Predictions of a model fitted to DFT for known or invented materials (not simulated directly):

boron arsenide (001) covered by V2B3 was studied in ML-r2SCAN meta-GGA, where its specific interfacial energy equals 2.17 J m⁻².